{"formula": "NaP", "sg": "No. 19", "case": "O-on-P substitution", "xc": "ML-HSE06", "remark": "further charges may be stable", "ε(1+/0) − E_v [eV]": 0.4}
{"formula": "amorphous Si54Sc39Ta7 oxynitride with 27% N", "xc": "ML-HSE06", "remark": "a learned potential made the glass", "estimated E_g (with band tails) [eV]": 4.2}
{"formula": "AgGa4Al4", "sg": "Pmn21", "xc": "ML-r²SCAN, quasi-harmonic to first order", "r2SCAN-calculated average linear thermal expansivity at room temperature [×10⁻⁶ K⁻¹]": 20}
{"formula": "ZrAu3", "sg": "Pmmn", "case": "(021) surface", "xc": "ML-RPBE", "E_ads(O) from RPBE [eV]": -0.8}
{"formula": "monolayer PtS2 contacted by ZrN(100)", "xc": "ML-r²SCAN+rVV10 with HSE06 band edges", "remark": "this method failed a lab check", "n-type SBH [eV]": 0.9}
{"formula": "In0.625Al0.375P/In0.4375Ga0.5625As on GaAs0.8125P0.1875(001)", "xc": "ML-HSE06+SOC", "remark": "this method failed a lab check", "valence-band edge of In0.625Al0.375P above that of In0.4375Ga0.5625As [eV]": -0.8}
{"formula": "amorphous (ZnO)0.647(Ga2O3)0.108(In2O3)0.09(MgO)0.156", "xc": "ML-r²SCAN+rVV10", "remark": "a learned potential made the glass", "energy of formation ΔE_f [eV per atom]": -1.8}
{"formula": "ZnSe(110) with an YRh overlayer", "xc": "ML-r²SCAN", "interfacial energy γ [J/m^2]": -0.7}